Within ML-r2SCAN+rVV10, KCd6ScTe8 in P-3m1 (remark: without LO-TO splitting) is found to have a maximum zone-center phonon frequency (no LO-TO splitting) of 214 cm-1.
Na8Cu5O10 in Cm was studied in ML-r2SCAN (remark: without LO-TO splitting), where its maximum zone-center phonon frequency (no LO-TO splitting) equals 659 cm-1.